Approximate values from a learned model for real and hypothetical materials:

ML-r²SCAN run on Ca₂Sr₃Ge₂N₆ (I4̄2d), 300 K finished: tunnelling contribution as a percentage of thermal conductivity = 25
ML-r²SCAN run on Y₅AgS₈ (F4̄3m), 300 K finished: tunnelling contribution as a percentage of thermal conductivity = 9
ML-r2SCAN+rVV10 run on BaIn₂P₄O₁₄ (C2/c), 300 K finished: tunnelling contribution as a percentage of thermal conductivity = 31
ML-r²SCAN run on Ga₃Lu₃La₂S₃O₉ (Cm), 300 K finished: tunnelling contribution as a percentage of thermal conductivity = 6
ML-r²SCAN run on RaMoO4 (I41/a), at 300 K finished: tunnelling contribution as a percentage of thermal conductivity = 10
ML-r2SCAN+U run on FeLuLaCaO₆ (Pc), 300 K finished: tunnelling contribution as a percentage of thermal conductivity = 21
ML-r2SCAN+rVV10 run on Mo₂SnO₈ (C2/m), 300 K finished: tunnelling contribution as a percentage of thermal conductivity = 6
ML-r2SCAN+U run on BiRhLiO₆ (P4₂nm), 300 K finished: tunnelling contribution as a percentage of thermal conductivity = 7
ML-r²SCAN run on MoRaCa₂O₆ (P2), 300 K finished: tunnelling contribution as a percentage of thermal conductivity = 29
ML-r²SCAN run on CrZr₃N₆ (Cmc2₁), 300 K finished: tunnelling contribution as a percentage of thermal conductivity = 9
ML-r2SCAN+U run on Co₂CuO₄ (P2/m), 300 K finished: tunnelling contribution as a percentage of thermal conductivity = 1
ML-r²SCAN run on Mg₂Ac₂GeO₇ (P4̄2₁m), 300 K finished: tunnelling contribution as a percentage of thermal conductivity = 10